ML-r2SCAN+rVV10 with HSE06 band edges gives the titanium ditelluride–1L palladium disulfide interface (remark: this method failed a lab check) an electron barrier of 0.97 eV.
ML-r2SCAN+rVV10 with HSE06 band edges gives monolayer MoTe2 on Ta(100) (remark: this method failed a lab check) an electron barrier of 0.67 eV.
ML-r2SCAN+rVV10 with HSE06 band edges gives the niobium disulfide–1L bismuth oxybromide interface (remark: this method failed a lab check) an electron barrier of 1.37 eV.
ML-r2SCAN+rVV10 with HSE06 band edges predicts that the titanium (0001)–1L h-BN interface (remark: this method failed a lab check) has an electron barrier of 1.91 eV.